Formula & Symmetry & Theory & Remark & Highest zone-center phonon [cm⁻¹] \\
\hline
Zr$_2$MnSrO$_6$ & R3 & ML-r2SCAN+U & without LO-TO splitting & 680 \\